Properties predicted by machine learning for real and hypothetical materials (not simulated directly)

Within ML-r2SCAN with spin–orbit coupling, Br$_{3}$H$_{9}$N$_{2}$O$_{12}$Zn in P$\bar{1}$, #2 is found to have a valence spin splitting of 0.00 meV.
Br$_{2}$Ge$_{14}$H$_{24}$N$_{4}$O$_{10}$ in P$\bar{1}$, #2 was studied in ML-r2SCAN with spin–orbit coupling, where its valence spin splitting equals 0.00 meV.
AmCl$_{6}$CsHg in P312, #149 was studied in ML-r2SCAN with spin–orbit coupling, where its valence spin splitting equals 15.43 meV.
Within ML-r2SCAN with spin–orbit coupling, Cs8InAg7Te16 in P21/c is found to have a valence spin splitting of 0.00 meV.
Within ML-r2SCAN with spin–orbit coupling, F$_{10}$Fe$_{3}$Tl$_{4}$ in I4/mmm, #139 is found to have a valence spin splitting of 0.00 meV.
Within ML-r2SCAN with spin–orbit coupling, BaLi$_{2}$Se$_{3}$SnTe in Cm, #8 is found to have a valence spin splitting of 6.59 meV.
Within ML-r2SCAN with spin–orbit coupling, MnMoO$_{28}$Ti$_{2}$V$_{8}$ in P$\bar{1}$, #2 is found to have a valence spin splitting of 0.00 meV.
H$_{4}$NiSr$_{2}$ in Pmmn, #59 was studied in ML-r2SCAN with spin–orbit coupling, where its valence spin splitting equals 0.00 meV.
Within ML-r2SCAN with spin–orbit coupling, O$_{8}$Pt$_{3}$Si in I$\bar{4}$2m, #121 is found to have a valence spin splitting of 30.50 meV.
C$_{3}$H$_{6}$LiO$_{7}$Ge in P$\bar{1}$, #2 was studied in ML-r2SCAN with spin–orbit coupling, where its valence spin splitting equals 0.00 meV.
Within ML-r2SCAN with spin–orbit coupling, ZrNCl in R-3m is found to have a valence spin splitting of 0.00 meV.
AgScSrTe$_{3}$ in P$\bar{4}$3m, #215 was studied in ML-r2SCAN with spin–orbit coupling, where its valence spin splitting equals 0.00 meV.
Within ML-r2SCAN with spin–orbit coupling, RbTlZnF4 in I4mm is found to have a valence spin splitting of 1.31 meV.
BiSiSe3 in R-3 was studied in ML-r2SCAN with spin–orbit coupling, where its valence spin splitting equals 0.00 meV.
GeLa$_{3}$N$_{3}$Se$_{2}$ in R$\bar{3}$, #148 was studied in ML-r2SCAN with spin–orbit coupling, where its valence spin splitting equals 0.00 meV.
C$_{18}$H$_{28}$Cl$_{4}$N$_{4}$O$_{10}$Se$_{2}$Zn in P$\bar{1}$, #2 was studied in ML-r2SCAN with spin–orbit coupling, where its valence spin splitting equals 0.00 meV.